- amorphous Ti17.7Ga12.5Ta4.5O65.3: ML-r²SCAN+rVV10 (remark: a learned potential made the glass) energy of formation -2.8 eV atom⁻¹
- amorphous In41Mg31Zn28 oxide: ML-r²SCAN+rVV10 (remark: a learned potential made the glass) energy of formation -2.0 eV atom⁻¹
- amorphous Al20.3Si14.6Hf3.5O51.8N9.9: ML-r²SCAN+rVV10 (remark: a learned potential made the glass) energy of formation -2.8 eV atom⁻¹
- glassy silicon-boron-carbon-nitrogen (43 at.% Si, 7 at.% B, 28 at.% C and 22 at.% N, mass density 2.530 g cm⁻³): ML-r²SCAN+rVV10 (remark: a learned potential made the glass) energy of formation -0.2 eV atom⁻¹
- amorphous tantalum-boron (87 at.% Ta and 13 at.% B): ML-r2SCAN (remark: a learned potential made the glass) energy of formation 0.0 eV atom⁻¹
- amorphous Al31.9Ti5Ta1.5O61.6: ML-r²SCAN+rVV10 (remark: a learned potential made the glass) energy of formation -3.2 eV atom⁻¹
- amorphous Ta25.1Y11.3O31.8N31.8: ML-r²SCAN+rVV10 (remark: a learned potential made the glass) energy of formation -2.4 eV atom⁻¹
- amorphous Si34H52C14 at 1.749 g/cm³: ML-r²SCAN+rVV10 (remark: a learned potential made the glass) energy of formation 0.0 eV atom⁻¹
- amorphous Se62Nb19Sn19 oxide: ML-r²SCAN+rVV10 (remark: a learned potential made the glass) energy of formation -1.6 eV atom⁻¹
- amorphous Ti33.9O62.8N3.3: ML-r²SCAN+rVV10 (remark: a learned potential made the glass) energy of formation -3.2 eV atom⁻¹
- amorphous Ni82Hf9Zr9: ML-r2SCAN (remark: a learned potential made the glass) energy of formation -0.2 eV atom⁻¹
- amorphous iron-boron-phosphorus (75 at.% Fe, 18 at.% B and 7 at.% P): ML-r2SCAN (remark: a learned potential made the glass) energy of formation 0.0 eV atom⁻¹
- amorphous Si66C23H8N3 at 2.048 g/cm³: ML-r²SCAN+rVV10 (remark: a learned potential made the glass) energy of formation 0.3 eV atom⁻¹
- amorphous arsenic-tellurium-selenium-sulfur (37 at.% As, 32 at.% Te, 23 at.% Se and 8 at.% S): ML-r²SCAN+rVV10 (remark: a learned potential made the glass) energy of formation 0.0 eV atom⁻¹
- amorphous scandium-germanium-sulfur (8 at.% Sc, 5 at.% Ge and 87 at.% S): ML-r²SCAN+rVV10 (remark: a learned potential made the glass) energy of formation -0.2 eV atom⁻¹
- amorphous Ge0.275C0.412N0.314:H (49 at.% H, density 2.217 g/cm³): ML-r²SCAN+rVV10 (remark: a learned potential made the glass) energy of formation -0.1 eV atom⁻¹
- amorphous Nb53Fe47 oxynitride with 46% N: ML-r²SCAN+rVV10 (remark: a learned potential made the glass) energy of formation -1.6 eV atom⁻¹
- amorphous Sn35Zn34Mg16In15 oxide: ML-r²SCAN+rVV10 (remark: a learned potential made the glass) energy of formation -1.9 eV atom⁻¹
- amorphous W41Zn35Si24 oxide: ML-r²SCAN+rVV10 (remark: a learned potential made the glass) energy of formation -2.3 eV atom⁻¹
- amorphous Ge32Se50S18: ML-r²SCAN+rVV10 (remark: a learned potential made the glass) energy of formation -0.2 eV atom⁻¹
- amorphous tantalum-silicon-selenium-sulfur (25 at.% Ta, 30 at.% Si, 23 at.% Se and 22 at.% S): ML-r²SCAN+rVV10 (remark: a learned potential made the glass) energy of formation -0.5 eV atom⁻¹
- amorphous Zr14.1Zn14.1Sn9.9O62: ML-r²SCAN+rVV10 (remark: a learned potential made the glass) energy of formation -2.5 eV atom⁻¹
- amorphous La19.2Zr8.8Si8.4Hf3.6O39.6N20.4: ML-r²SCAN+rVV10 (remark: a learned potential made the glass) energy of formation -2.9 eV atom⁻¹
- amorphous Si67Al15P9Mg9 oxide: ML-r²SCAN+rVV10 (remark: a learned potential made the glass) energy of formation -2.9 eV atom⁻¹